These calculated values have been blurred a little, so none is exact.

According to approximate r²SCAN+rVV10 with HSE06 band edges, the hole injection barrier for Ni3Sn4(20-1) (C2/m) on top of BaCl2(001) (Pnma) (remark: this method failed a lab check: a barrier's change between two metals on one substrate) equals about 2.7 eV.
Approximate r²SCAN+rVV10 | monolayer PtS2 on Ta(111) (remark: the sheet didn't stay whole) | unrelaxed interfacial cleavage energy | 7.1 J/m2
Method: approximate HSE; property: association energy for neutral defects (positive if bound); structure: Si-site Sc neighboring Si-site Ti (Sc(Si)–Ti(Si)) in 4H-silicon carbide; value: -0.06 eV.
Based on approximate r²SCAN, the migration barrier ΔE_m in all three dimensions (upper limit) for Zr(i) migration in 4H-silicon carbide (P63mc, hexagonal, net charge +4) is estimated at about 2.93 eV.
The short answer is that the approximate HSE association energy for neutral defects (positive if bound) for Al on Sc's site next to Zr on Sc's site in cubic Sc2O3 (Ia-3) is about 0.49 eV.
Q: What is the approximate HSE06 (VASP, unrelaxed) E_seg relative to the bulk for Sb for Si in plane 3 (site 4, with 4 Si as neighbours) at a contact of amorphous Ti0.50Si0.50 on Si, sample 14? A: about -0.84 eV.
Result for C on Ge's site next to Ga on Ge's site in diamond-cubic Ge (Fd-3m), approximate r²SCAN level, E(d = 5.68 Å) − E(nearest pair) for q = -1 (lowest found): about 0.45 eV.
According to approximate PBE0, the metastable (2+/+) charge transition level above the VBM for O-site N neighboring an In vacancy defect (N(O)–Vac(In)) in cubic indium(III) oxide equals 3.2 eV.
With approximate r²SCAN (Ansatz, unrelaxed), the E_seg relative to the bulk for the Sb-for-Si substitution in layer 2 of a-Ti0.50Si0.50/Si interface sample 7 (site 2, NN: 1 Ti + 4 Si) is about -0.7 eV.
This section concerns Ar(i) migration in zinc-blende gallium antimonide (F-43m, cubic, net charge 0), whose 3D migration barrier in approximate r²SCAN is 1.23 eV.
The diffusion barrier in the (1 0 0) plane (upper limit) for vacancy-assisted diffusion of substitutional Mg on Zr sites in monoclinic zirconium dioxide (P21/c, monoclinic, net charge -6) (remark: The guest and the vacancy have formal charges of one sign, so they may repel, and be kept together only by the definition), according to approximate r²SCAN, is 2.34 eV.
The approximate r²SCAN+rVV10 prediction for the ideal work of separation of Pt(111) (Fm-3m) on a Ti5Si3(0001) (P63/mcm) substrate is 5.52 J/m2.
Within the approximate r²SCAN approximation, the migration energy barrier along the [0 0 1] direction for Cu(i) migration in rutile tin dioxide (P42/mnm, tetragonal, doubly positive, unpaired electrons: 1) takes the value about 0.31 eV.
This section concerns O-site F neighboring an O interstitial (F(O)–O(i)) in o-hafnia (Pca21, orthorhombic) (remark: the host may rearrange around F_O–O_i(0)), whose association energy for neutral defects (positive if bound) in approximate HSE is about 3.1 eV.
In the case of vacancy-assisted diffusion of substitutional Hf on Y sites in rhombohedral yttrium oxyfluoride (R-3m, rhombohedral, doubly negative), the highest transition-state energy among solute hops from approximate r²SCAN is 2.81 eV.
Modelling Ta migration by the interstitial mechanism in ZnS (F-43m, zinc-blende, charge +2, unpaired electrons: 3) (remark: If the spin changes on the way, to 1 unpaired electrons, the barrier in r2SCAN could be as low as 1.21 eV; If the spin changes on the way, to 1 unpaired electrons, the barrier in HSE06 could be as low as 1.48 eV) with approximate r²SCAN, one finds that the 3D migration barrier is about 1.19 eV.
For a system consisting of O-site C neighboring O-site N (C(O)–N(O)) in alpha-aluminum oxide (remark: C_O–N_O(+5) may not be converged), the approximate r²SCAN metastable (5+/4+) charge transition level above the VBM is 0.7 eV.
